Estimates for ideal, clean interfaces

According to ML-estimated r²SCAN+rVV10, cubic ZnAl2O4(110) grown on orthorhombic Na2PtO2(001) has a work of separation W_sep of 1.5 J/m². At the ML-estimated r²SCAN+rVV10 level, rhombohedral InF3(01-12) grown on monoclinic Nb2O5(100) shows a work of separation W_sep of 1.2 J/m². According to ML-estimated r²SCAN+rVV10, hexagonal Hf5Al3N(10-11) grown on orthorhombic Ti6Ge5(011) has a work of separation W_sep of 3.8 J/m². According to ML-estimated r²SCAN+rVV10, cubic ScB12(111) grown on rhombohedral Ga2O3(0001) (remark: this method failed a lab check: work of separation) has a work of separation W_sep of 2 J/m².